ML estimates (not first-principles results):

| formula | space group | method | remark | result |
|---|---|---|---|---|
| Y2P4O13 | C2/c | ML-HSE06 hybrid DFT | - | estimated bandgap energy 7.7 eV |
| MnSiGe3PdSe5 | #4 | ML-r2SCAN+rVV10 | - | estimated bandgap energy 0.5 eV |
| Zn0.875Mg0.125S0.0625Te0.9375/In0.6875Al0.3125P interface, strained to InAs (110) | - | ML-HSE06 with spin–orbit coupling | this method failed a lab check | conduction band step from Zn0.875Mg0.125S0.0625Te0.9375 to In0.6875Al0.3125P -0.9 eV |
| amorphous silicon-tellurium-oxygen (34 at.% Si, 30 at.% Te and 36 at.% O) | - | ML-r2SCAN with HSE06's shift | a learned potential made the glass; this method failed a lab check | estimated optical band gap (Tauc) 2.5 eV |